- Nb14PtSn (Cmmm, #65), (111)-oriented surface: ML-r2SCAN E_surf 2.33 J m⁻²
- BeNd2O5Sr (Pna21, #33): ML-r2SCAN effective mass of holes 2.84 mₑ
- O5PdSrZr (P-1, #2): ML-r2SCAN (remark: without LO-TO splitting) top zone-centre optical mode 732 cm⁻¹
- LaTe on AlGaSb2(001): ML-r²SCAN with HSE06 band edges (remark: this method failed a lab check) electron injection barrier 0.49 eV
- Ca2IO6Sc3 (Fddd, #70), scandium-site magnesium (Mg(Sc)): ML-r²SCAN with HSE06 band edges (remark: further charges may be stable) charge-state transition level (−/0) referenced to the VBM 0.63 eV
- amorphous As29Sb12S48Se11: an ML model of a learned potential density (d) 3.57 g/cc
- Zn0.625Cd0.375Te/Al0.0625Ga0.9375Sb on Zn0.75Cd0.25Te(001): ML-HSE06 + spin-orbit coupling (remark: this method failed a lab check) band offset VBM(Zn0.625Cd0.375Te) − VBM(Al0.0625Ga0.9375Sb) -0.69 eV
- GaInSe (Fm-3m, #225): ML-r²SCAN+rVV10 predicted band gap Eg 0.00 eV
- Cu3SrZn2 (P6/mmm, #191): ML-r2SCAN E_f -0.12 eV/atom
- Al3Hf2Si3 (P63/mcm, #193), (10-12)-oriented surface: ML-r2SCAN E_surf 1.26 J m⁻²
- LaMnO6Y2 (P-1, #2), (111)-oriented surface: ML-r2SCAN ionisation energy 4.64 eV
- Ac7Au5Tl (P4mm), (001) surface: ML-r2SCAN *CH3 adsorption energy ΔE from r2SCAN 0.38 eV
- hafnium trialuminide on an AlGaAs2(001) substrate: ML-r2SCAN interfacial energy 0.93 J m⁻²
- GaLaO3 gate dielectric on SiGe: ML-r²SCAN with hybrid band edges (remark: a learned potential made the glass; this method failed a lab check) CBO (GaLaO3 relative to SiGe) 1.55 eV
- BeO6TiY2 (Pnnm, #58): ML-r²SCAN+U predicted band gap Eg 3.58 eV
- Cl4Fe6H18N2Te (P-1, #2): ML-r²SCAN+rVV10 electron effective mass m* 8.8 mₑ